Output of a DFT surrogate for materials that may not exist

We ran ML-r²SCAN with HSE06 band edges on a Rh2Si contact on α-Ga2O3(11-20) (remark: this method failed a lab check) and found that its electron barrier is 0.64 eV. We ran ML-r²SCAN with HSE06 band edges on a HfGe2 contact on ZnO(10-10) (remark: this method failed a lab check) and found that its electron barrier is -0.39 eV. We ran ML-r²SCAN with HSE06 band edges on a Nb3Sb contact on AlN(000-1) (remark: this method failed a lab check) and found that its electron barrier is 2.05 eV. We ran ML-r²SCAN with HSE06 band edges on a Sc2Pt contact on AlGaN2(000-1) (remark: this method failed a lab check) and found that its electron barrier is 1.59 eV. When an Yb3Si5 contact on 3C-SiC(100) is calculated with ML-r²SCAN with HSE06 band edges (remark: this method failed a lab check), the electron barrier is 0.23 eV. We ran ML-r²SCAN with HSE06 band edges on CaSi2 on SiGe(001) (remark: this method failed a lab check) and found that its electron barrier is 0.59 eV. We ran ML-r²SCAN with HSE06 band edges on a Ni2Ga3 contact on InP(110) (remark: this method failed a lab check) and found that its electron barrier is 0.32 eV. When an ErAu contact on AlN(000-1) is calculated with ML-r²SCAN with HSE06 band edges (remark: this method failed a lab check; 4f levels left out), the electron barrier is 2.00 eV. When a LaPb3 contact on Ge(111) is calculated with ML-r²SCAN with HSE06 band edges (remark: this method failed a lab check), the electron barrier is 0.40 eV. We ran ML-r²SCAN with HSE06 band edges on Ni2B on CdTe(001) (remark: this method failed a lab check) and found that its electron barrier is 0.49 eV. We ran ML-r²SCAN with HSE06 band edges on a Pt2Sn3 contact on O-terminated diamond(100) (remark: this method failed a lab check) and found that its electron barrier is 3.14 eV. When a MnB contact on CdSe(0001) is calculated with ML-r²SCAN with HSE06 band edges (remark: this method failed a lab check), the electron barrier is -0.33 eV.